All values below are estimates from a machine-learned model of what the named method would give, not calculations or measurements. Some random noise has been added.

For the segregation energy per dopant atom of the Hf interstitial at the interface that Ge(001) forms with Pt3Si (remark: an idealized interface), ML-r2SCAN yields about -2.7 eV.
In the ML-r2SCAN description of the Be-on-Si substitution at the interface of Si(001) with an overlayer of ScRh (remark: an idealized interface), the segregation energy per dopant atom is -1.68 eV.
As for In occupying one Ge site at the interface between Zr2Si (relaxed from COD 2310931) and Ge(001) (remark: an idealized interface), the segregation energy (energy change on moving the dopant from inside the semiconductor to its most stable interface site) with ML-r2SCAN comes out at -1.25 eV.
Question: For substitutional Mg on the Si site sitting between the Ta film and the Si(001) surface (remark: an idealized interface), what is the segregation energy (energy change on moving the dopant from inside the semiconductor to its most stable interface site) in ML-r2SCAN? Answer: about -3.08 eV.
The segregation energy (minimum dopant energy over interface sites minus its energy within the semiconductor) for Be on a host lattice site where CuTe meets Si(110) (remark: an idealized interface), according to ML-r2SCAN, is about -1.8 eV.
For reference, the ML-r2SCAN dopant segregation energy for a substitutional Se atom at an interface site in the Pd2As (relaxed from COD 9012381)/Si(001) stack (remark: an idealized interface) is -1.48 eV.
Checked the ML-r2SCAN segregation energy (best interface site versus semiconductor bulk, negative values favour pile-up) for Al occupying one Si site at the junction of Gd and Si(001) (remark: an idealized interface) and got -1.1 eV.
Note on an extra Cr atom between lattice sites at the buried interface of Rh-covered Si(111) (remark: an idealized interface): segregation energy (final minus initial energy as the dopant leaves the semiconductor interior for the best interface site) with ML-r2SCAN is -1.6 eV.
Question: For Ga substituting for Si at the plane of contact between amorphous Al0.6Hf0.4O1.7 and SiGe(001) (remark: an idealized interface; a learned potential made the glass), what is the dopant segregation energy in ML-r2SCAN? Answer: 0.20 eV.
If you need the dopant segregation energy (positive if the dopant prefers the semiconductor interior to every interface site) for interstitial Sc located at the Si(111)/WC boundary (remark: an idealized interface), ML-r2SCAN gives -1.23 eV.
